Q: What does ML-r2SCAN+rVV10 give for a neutral Se vacancy in YCrSe3 (space group Pnma) (μ_Se at the Se-rich limit)?
A: The formation energy is 2.63 eV.

Task: estimate the ML-r2SCAN+rVV10 result for amorphous GePTe (atomic ratio Ge:P:Te = 20:28:52) (remark: a learned potential made the glass).
Answer: formation energy 0.12 eV/atom

Task: estimate the ML-r2SCAN result for a (114) slab of Sc12Co5In (space group Immm).
Answer: surface energy 1.46 J/m²

Q: What does ML-r2SCAN give for largely disordered Zn3Pt deposited on ZrO2, interfacial oxygen 2 nm⁻² (remark: a learned potential made the glass)?
A: The unrelaxed work of separation is 2.47 J/m².